Estimates from a network trained on simulations for materials that may not exist

a-SiO<sub>2</sub>/a-HfO<sub>2</sub> heterostructure with a ternary oxide interlayer of 75 cation% Be and 25 cation% Tl / ML-r2SCAN (remark: a learned potential made the glass; this method failed a lab check; the HfO2 is largely crystalline) / gate threshold voltage shift: -0.296 V